Neural-network predictions for real and hypothetical materials

According to ML-r²SCAN+U, Li5Co3O8 in P1 has a VB1–VB2 splitting in the spin channel of the VBM of 0.06 eV.

According to ML-DFT (r2SCAN), CsCu2TaSe4 in P21/m has a VB1–VB2 splitting in the spin channel of the VBM of 0.02 eV.

According to ML-r²SCAN+rVV10, Li₂PuI₆ in Fm3̄m has a VB1–VB2 splitting in the spin channel of the VBM of 0.01 eV.

According to ML-r²SCAN+rVV10, KNpTe₄ in P4/nbm has a VB1–VB2 splitting in the spin channel of the VBM of 0.10 eV.

At the ML-DFT (r2SCAN) level, NbMnO₄ in I4₁md shows a VB1–VB2 splitting in the spin channel of the VBM of 0.32 eV.

According to ML-r²SCAN+U, Np2CrGeRh2F12 in I41md has a VB1–VB2 splitting in the spin channel of the VBM of 0.02 eV.

At the ML-r²SCAN+U level, Ba₂CaYFe₂Co₈O₁₈ in P2₁/c shows a VB1–VB2 splitting in the spin channel of the VBM of 0.01 eV.

At the ML-r²SCAN+U level, BaCaCu₂PtO₆ in Cmc2₁ shows a VB1–VB2 splitting in the spin channel of the VBM of 0.01 eV.